These calculated values have been blurred a little, so none is exact

monoclinic HfO2, interstitial O atom with one W atom in place of a host Hf atom as its nearest neighbour
functional: approximate HSE06
remark: the host may rearrange around W_Hf–O_i(-3)
binding energy for W_Hf(-1) + O_i(-2) → W_Hf–O_i(-3): 0.41 eV